Surrogate-model predictions for materials that may not exist (not first-principles results).

ML-r2SCAN+rVV10 run on film of AuSn(10-11) on rhombohedral BaTiO3(11-20) (remark: this method failed a lab check) finished: interfacial work of separation = 0.79 J/m2
ML-r2SCAN+rVV10 run on a-Al0.62La0.28Nb0.1O1.6 (remark: a learned potential made the glass) finished: Young's modulus = 107 GPa
an ML model of a dielectric-dependent hybrid + SOC run on SrZr0.25Hf0.75O3/PbSnO3 heterojunction on GdScO3(001) (remark: this method failed a lab check) finished: valence band offset E_v(first layer) − E_v(second layer) = -0.93 eV
ML-r2SCAN run on Si3ScZn4 in R-3m finished: unscreened plasma frequency = 4.42 eV
ML-r2SCAN run on LaIn6Ni3Pd3 in Immm finished: estimated band-gap energy = 0.00 eV
ML-r2SCAN run on Y3PtSi3 in C2/m, Pt_Si–Si_Pt double antisite, charge: 0 finished: energy required to interchange two atoms on nearby lattice sites = 1.23 eV
ML-r2SCAN run on ThZnCo2Ge4 in Cmmm finished: estimated band-gap energy = 0.00 eV
ML-r2SCAN+rVV10 with HSE06 band edges run on Ba2ZnN2(110) grown on InP(110) finished: valence band offset E_v(film) − E_v(substrate) = -0.17 eV
ML-r2SCAN+rVV10 with HSE06 band edges run on Mg2Cd3Se5 in I-4m2, In-on-Mg substitution, defect formation energy minimized over growth conditions (remark: further charges may be stable) finished: formation energy with the Fermi level at midgap = -0.35 eV
ML-r2SCAN+rVV10 run on film of ZnSe(110) on TeO3(01-12) (remark: this method failed a lab check) finished: interfacial work of separation = 1.32 J/m2
ML-r2SCAN+rVV10 run on CsNaPdAs2 in R3m finished: CBM effective mass = 0.58 m₀
ML-r2SCAN+U and HSE06 run on BaLa3Mn3CrO12 in R3 finished: optical permittivity ε_opt = 8.8
ML-r2SCAN+rVV10 run on film of SrBi2Ta2O9(100) on GdAs(110) (F-43m) (remark: this method failed a lab check) finished: interfacial work of separation = 1.69 J/m2
ML-r2SCAN run on Yb8In in I4/mmm finished: unscreened plasma frequency = 1.97 eV
ML-r2SCAN run on Ca2Y2V4Cu5AsPb in P-43m finished: unscreened plasma frequency = 1.71 eV
ML-r2SCAN run on In4AsS2 in Cmcm, (023) surface finished: electron work function = 4.29 eV